Estimates, from a fitted model

For each compound: ML-estimated longitudinal acoustic velocity [m/s]; ML-estimated heat of formation [eV/atom]
calcium strontium cobalt arsenide (Ca0.21Sr0.79Co1.92As2): 4396 -0.63
Al-Dy-Rh compound Al4Dy5Rh2: 4328 -0.73
Y-Be-Nb-Al compound YBe13Nb9Al3: 7380 -0.29
LaH10N2OF5: 4369 -1.6
strontium lead sulfide (SrPbS2): 4016 -1.5
hafnium nickel antimonide (HfNiSb): 4429 -0.67
Tm-Pr compound Tm0.75Pr0.25: 2936 -0.09
Ca2.99Ga0.1Mg0.01Si3Fe1.9O12: 8442 -3.0
B2Na2S4Sn3Te3: 2913 -0.51
Ba0.42Ni4Sb7.99Sn4.01: 4214 -0.27
Cd0.21Fe0.79S: 4679 -0.58
hafnium niobium cobalt bromide (Hf3NbCo3Br7): 3065 -1.0
Ba0.92Ni4Sb10.3Sn1.7: 4200 -0.31
Zr3AlN2: 7162 -1.5